UPdS3 (Pnma, #62) was studied in ML-DFT-r2SCAN, where its formation energy with spin-orbit coupling equals -1.27 eV/atom.
an As2Te3(001) [C2/m]/Bi2O2S(011) [Pnnm] stack, coincidence cell 2 was studied in ML-r2SCAN+rVV10, where its shortest distance across equals 2.21 Å.
Within ML-DFT-r2SCAN, Al3Ba4Si (Pmm2, #25) is found to have an interband ε2 (3 eV) of 10.8.
a CaF2(111) [Fm-3m]/6H SiC(10-10) stack was studied in ML-r2SCAN+rVV10, where its interface dipole equals -1.74 eV.
Within ML-DFT-r2SCAN, Hg2Sn6ZnMg3As12 (I-42m, #121) is found to have an elastic constant (C11) of 84 GPa.
Within ML-r2SCAN with HSE06 band edges, the La_Mo defect in MoLa2O6 (Pmn2_1, #31) (remark: further charges may be stable) is found to have a transition level below conduction band (+1/0) of 3.02 eV.
Within ML-r2SCAN+rVV10 shifted to the HSE06 gap, YTm2H3F6 (R3m) is found to have a refractive index at long wavelengths of 1.71.
Within ML-DFT-r2SCAN, Sn10La7 (R-3m, #166) is found to have an interband ε2 (3 eV) of 14.5.